Machine-learning estimates, not calculations

ML-estimated hybrid DFT (HSE06) run on HfO2 (Pca21), I-O pair (I_{O}–O_{i}) finished: association energy (energy released on pairing) for I_{O}^+3 + O_{i}^+2 → (I_{O}–O_{i})^+5 = 0.48 eV
estimated hybrid DFT (HSE06) run on 4H-SiC, vacancy-Ni pair (V_{Si}–Ni_{i}) finished: association energy (energy released on pairing) for V_{Si}^0 + Ni_{i}^+1 → (V_{Si}–Ni_{i})^+1 = 2.53 eV